Surrogate-model predictions

Within ML-estimated r2SCAN+rVV10, cubic Sr₃SnO(100) covered by fcc platinum(100) is found to have a work of separation of 3.03 J/m².

Within ML-estimated r2SCAN+rVV10, cubic LaZn(110) covered by cubic SrMg(100) is found to have a work of separation of 1.45 J/m².

cubic Ca₃BiN(110) covered by cubic cobalt monosilicide (110) was studied in ML-estimated r2SCAN+rVV10 (remark: this method failed a lab check: work of separation), where its work of separation equals 1.48 J/m².

Within ML-estimated r2SCAN+rVV10, Ca(111) on KTaO3(110) (cubic perovskite structure) (remark: this method failed a lab check: a work of adhesion's change between two substrates) is found to have a work of separation of 1.42 J/m².

orthorhombic barium hydride (011) covered by rock-salt mercury polonide (100) was studied in ML-estimated r2SCAN+rVV10 (remark: this method failed a lab check: work of separation), where its work of separation equals 0.73 J/m².

cubic yttrium dihydride (110) covered by cubic YZn(100) was studied in ML-estimated r2SCAN+rVV10, where its work of separation equals 1.98 J/m².

molybdenum(110)/Ti-terminated orthorhombic perovskite-type calcium titanate (010) was studied in ML-estimated r2SCAN+rVV10 (remark: this method failed a lab check: a work of adhesion's change between two substrates), where its work of separation equals 2.04 J/m².

tetragonal scandium phosphate (110) covered by hcp osmium(101̄1) was studied in ML-estimated r2SCAN+rVV10 (remark: this method failed a lab check: work of separation), where its work of separation equals 1.06 J/m².

hexagonal rhenium(101̄1) covered by trigonal platinum diselenide (0001) was studied in ML-estimated r2SCAN+rVV10, where its work of separation equals 2.19 J/m².

Within ML-estimated r2SCAN+rVV10, I4/mmm In(101) on Fm-3m Ca(110) is found to have a work of separation of 1.77 J/m².

Within ML-estimated r2SCAN+rVV10, Pm-3n Nb3Au(100) on Fm-3m Cs2SnCl6(111) (remark: this method failed a lab check: work of separation) is found to have a work of separation of 1.75 J/m².

Within ML-estimated r2SCAN+rVV10, cubic zinc sulfide (110) covered by bcc molybdenum(100) (remark: this method failed a lab check: work of separation) is found to have a work of separation of 2.32 J/m².

Within ML-estimated r2SCAN+rVV10, Cc Cu2GeSe3(010) on Fm-3m SnTe(110) is found to have a work of separation of 0.42 J/m².

post-perovskite CaPtO₃(110) covered by orthorhombic antiperovskite Sr₃SiO(010) was studied in ML-estimated r2SCAN+rVV10, where its work of separation equals 3.34 J/m².

hexagonal lead iodide (0001) covered by cubic ScPt₃(100) was studied in ML-estimated r2SCAN+rVV10 (remark: this method failed a lab check: work of separation), where its work of separation equals 0.93 J/m².

Pm-3m BaMoO3(100) on R-3m CaUO4(01-12) was studied in ML-estimated r2SCAN+rVV10 (remark: this method failed a lab check: work of separation), where its work of separation equals 1.71 J/m².